Estimates for ideal, clean interfaces

compound  functional  remark  W_sep [J/m²]
IrAs3(100)/PtAs2(100) interface  estimated r²SCAN+rVV10  -  1.98
Gd2BiO2(001)/hexagonal MoS2(0001) interface  estimated r²SCAN+rVV10  this method failed a lab check: work of separation  2.24
R-3m PdCoO2(0001) on Im-3m Cs(110)  estimated r²SCAN+rVV10  -  2.35
rhombohedral InSe(0001)/K2PdCl6(111) interface  estimated r²SCAN+rVV10  -  0.24
Bi2S3(100)/RbCl(110) interface  estimated r²SCAN+rVV10  -  0.25
CaIn2P2(0001)/hexagonal CdS(11-20) interface  estimated r²SCAN+rVV10  -  1.07
RbSmSe2(10-14)/AgGaTe2(110) interface  estimated r²SCAN+rVV10  -  0.39
P-62m CaP(10-10) on P21/c SrNb2O6(010)  estimated r²SCAN+rVV10  -  1.2
Zr5Ge3(10-10)/ZrRh3(100) interface  estimated r²SCAN+rVV10  -  4.93
Nb3S4(10-10)/trigonal La2O3(0001) interface  estimated r²SCAN+rVV10  this method failed a lab check: work of separation  1.31
rock-salt NbN(100)/tetragonal GeO2(100) interface  estimated r²SCAN+rVV10  this method failed a lab check: work of separation  1.93
Pd7Se2(100)/AlInN2(010) [wurtzite (10-10)] interface  estimated r²SCAN+rVV10  this method failed a lab check: work of separation  2.15
P-6m2 TaN(10-10) on Cmcm ZrSi2(010)  estimated r²SCAN+rVV10  -  2.86
P-3m1 La2O3(0001) on I4/mcm KN3(100)  estimated r²SCAN+rVV10  -  0.68
ScAl3(100)/Bi2O2Se(103) interface  estimated r²SCAN+rVV10  this method failed a lab check: work of separation  2.03
VIr3(111)/YGa2(0001) interface  estimated r²SCAN+rVV10  -  3.75
Al(100)/SnSe(100) [Pnma] interface  estimated r²SCAN+rVV10  this method failed a lab check: work of separation  0.57
Al(111)/ZrTe2(0001) interface  estimated r²SCAN+rVV10  -  0.56
Ta(110)/TaN(10-10) [P-6m2] interface  estimated r²SCAN+rVV10  -  4.07
Al(111)/Co2FeSi(110) interface  estimated r²SCAN+rVV10  -  3.41
TlBr(110)/KZnF3(110) interface  estimated r²SCAN+rVV10  -  0.64
Cu(001)/NiGe(111)  estimated r²SCAN+rVV10  this method has passed no lab check, and failed one on pairs that react  2.71
body-centered cubic W(110)/YCu5(11-21) interface  estimated r²SCAN+rVV10  -  3.84
KTaO3(110)/Cu3TaSe4(110) interface  estimated r²SCAN+rVV10  -  0.92